Estimates from a network trained on simulations

| compound | space group | functional | predicted band gap [eV] |
|---|---|---|---|
| KLiHfCl$_6$ | P$\bar{3}$1c | ML-HSE06 | 5.81 |
| Sr$_2$TaNbO$_{10}$ | P$\bar{1}$ | ML-HSE06 | 4.68 |
| BaCaLa$_2$Rh | P4/mmm | ML-HSE06 | 0.00 |
| Ni$_2$Mo$_3$O$_{12}$ | Pbcn | ML-HSE06 | 2.05 |
| Fr$_2$KRbTe$_2$F$_{12}$ | P3 | ML-HSE06 | 6.21 |
| CaY$_2$HfSe$_6$ | C2 | ML-HSE06 | 2.10 |
| YAsP$_4$ | P2$_1$/m | ML-HSE06 | 0.71 |
| GdHf$_7$HO$_{15}$ | P$\bar{1}$ | ML-HSE06 | 5.41 |